Machine-learning estimates, not calculations

Fm-3m Pd(110) on P-421m BaS3(100) by ML-r2SCAN+rVV10 (remark: this method failed a lab check: work of separation) → ideal work of separation (W$_{sep}$) 2.1 J/m²
P2$_{1}$3 PdGa(110) deposited on P-4m2 AlInAs$_{2}$(100) [zincblende (110)] by ML-r2SCAN+rVV10 (remark: this method failed a lab check: work of separation) → ideal work of separation (W$_{sep}$) 1.63 J/m²
F-43m HoNiSb(110) deposited on Fd-3m Ca$_{2}$Nb$_{2}$O$_{7}$(110) by ML-r2SCAN+rVV10 → ideal work of separation (W$_{sep}$) 0.98 J/m²
P-3m1 PtSe$_{2}$(0001) deposited on Fm-3m PbSe(111) by ML-r2SCAN+rVV10 (remark: this method failed a lab check: work of separation) → ideal work of separation (W$_{sep}$) 0.29 J/m²
Fm-3m Ir$_{2}$P(110) deposited on Fm-3m Pd(110) by ML-r2SCAN+rVV10 → ideal work of separation (W$_{sep}$) 4.11 J/m²
I4$_{1}$/amd Sn(100) deposited on F-43m GaSb(110) by ML-r2SCAN+rVV10 (remark: this method failed a lab check: work of separation) → ideal work of separation (W$_{sep}$) 0.72 J/m²
P21/c Ba3As14(010) on R-3m RbHoSe2(10-11) by ML-r2SCAN+rVV10 → ideal work of separation (W$_{sep}$) 0.49 J/m²
P6$_{3}$/mmc Ti$_{2}$InN(0001) deposited on P6$_{3}$/mmc Na$_{3}$P(0001) by ML-r2SCAN+rVV10 (remark: this method failed a lab check: work of separation) → ideal work of separation (W$_{sep}$) 0.82 J/m²